Estimates, from a fitted model

Columns: ML-estimated energy of formation [eV/atom]; ML-estimated Debye temperature θ_D [K]; ML-estimated volume per atom [Å³]; ML-estimated point of fusion [K]
Au2Sb3 -0.06 167 24.2 713
Eu4Sr -0.09 119 48.9 1029
H3CCl4 -0.46 183 17.99 218
F11K4NaRu2 -2.60 308 15.20 997
F13Rb5Zr2 -3.61 236 18.01 1016
NaS3W -0.85 213 21.5 1044
AlH2 0.00 441 11.37 531
ZrRu2Ge -0.70 435 14.91 2158
Zn0.34Ni0.66O -1.42 532 9.46 1896
Ga5Nb2 (P4/mbm) -0.32 416 16.27 1500
SrRh (Cmcm) -0.23 193 26.1 1239
K4AlSi2F15 -3.51 311 14.23 794
Rb13Mn2Cd3Br23 -1.74 140 35.4 791
Bi2Zn3 -0.02 158 25.7 727
Fe2Bi 0.19 218 16.56 1146
Cs2SCl6 -1.24 149 29.6 765
La2GaN3 -1.30 386 15.61 1776
Na8RbSb2P -0.51 255 28.1 1011
Zn3CrN4 (Pmn2_1) -0.30 518 11.50 1663
NaGe2BSe4S2 -0.53 200 24.2 787
La2Sr3H12 -0.63 363 13.60 1202
PtTi2 (P6_222) -0.73 322 16.04 1991
Sb6IrRh12 -0.40 267 15.84 1591
Sn3IF5 -2.00 145 21.5 563